# Predictions of a model fitted to DFT

## cadmium sulfide (10-10) covered by CaAu5
ML-r2SCAN meta-GGA results
interfacial energy: -0.32 J/m2

## PtGe2 on GaAs(110)
ML-r2SCAN meta-GGA results
interfacial energy: 0.77 J/m2